ML estimates for real and hypothetical materials:

We ran ML-HSE06 hybrid DFT on Gd4VPSe4O4 (space group C2/m) and found that its estimated Eg is 1.24 eV.

When CdCl2 (2L) is calculated with ML-r2SCAN+rVV10 (remark: this method failed a lab check), the separation energy per unit area is 0.181 J/m2.

We ran ML-r2SCAN meta-GGA on Fe3Si on O-terminated diamond(110) and found that its specific interfacial energy is 0.14 J/m2.

When 2L-IrS2 (SG 160) is calculated with ML-r2SCAN+rVV10 (remark: this method failed a lab check), the separation energy per unit area is 0.558 J/m2.